Crystal & Method & Remark & Work of separation [J/m^2] \\
\hline
AgInSe$_{2}$ (101) (I$\bar{4}$2d) deposited on PrMg (100) (Pm$\bar{3}$m) & ML-r2SCAN+rVV10 & this method failed a lab check & 2.56 \\